However they are worded, all statements below give machine-learned estimates of the named method's results, not calculations or measurements. Some random noise has been added.

Going by ML-predicted r2SCAN, the segregation energy (dopant energy at the best interface site minus that inside the semiconductor) for interstitial Mo at the plane of contact between TaV2 and Si(110) (remark: an idealized interface) should be about -3.38 eV.
ML-predicted HSE06 predicts the binding energy (neutral pair relative to its separate neutral parts, positive if bound) for the Co interstitial and La substituting for Ge on neighbouring sites in SiGe to be about 2.6 eV.
For a vacancy decorated with four Se on adjacent substitutional sites in germanium after capturing a single Cu interstitial (remark: all defects neutral), the interstitial-to-cluster binding energy expected from ML-predicted HSE06 is 1.7 eV.
The stepwise interstitial binding energy that ML-predicted HSE06 assigns to a vacancy whose nearest neighbours include three Sb in silicon with an extra Pd atom between lattice sites attached (remark: all defects neutral) is 2.5 eV.
In the ML-predicted HSE06 description of Fe on the Ge sublattice adjacent to Sb substituting for Ge in germanium, the defect-pair binding energy (all species neutral, positive for attraction) is 1.4 eV.
For a pair of adjacent defects in 4H-SiC comprising a single Re atom replacing Si and Ni at an interstitial site, ML-predicted HSE06 gives the binding energy (drop in energy from two distant neutral defects to one neutral pair) as 2.7 eV.
According to ML-predicted r2SCAN+rVV10, the relaxed separation work for RuAl(110) deposited over an amount of C equivalent to 3/4 ML on MgAl2O4(001) (spinel structure) (remark: this method failed a lab check: a work of adhesion's change between two substrates) equals 0.5 J/m².
When the vacancy-centred Se2V cluster in Ge (Fd-3m) after capturing a single Pd interstitial is treated with ML-predicted HSE06, the trapping energy (energy released when the neutral cluster binds one more neutral interstitial) is 2.0 eV.
For an overlayer of Os(0001) on B-ended TiB2(0001) (aluminium diboride structure) with 1/3 ML of F at the buried interface (remark: this method has passed no lab check, and failed one on pairs that react), ML-predicted r2SCAN+rVV10 gives the relaxed separation work as 0.8 J/m2.
Next is a single B atom replacing Si placed at the Ir2Si-on-SiGe(001) interface (remark: an idealized interface), where ML-predicted r2SCAN puts the segregation energy per atom (most stable interface position minus a position inside the semiconductor) at -0.02 eV.
With ML-predicted HSE06, the association energy (energy released on pairing, with all species neutral) for a single Na atom replacing Ca with the C_F substitutional defect as its nearest neighbour in fluorite CaF2 is 2.6 eV.
The ML-predicted HSE06 incremental binding energy (separate cluster and interstitial minus the combined complex, all neutral) for one Nb atom in an interstitial position trapped by a vacancy whose nearest neighbours include three Ga in Si is 2.4 eV.
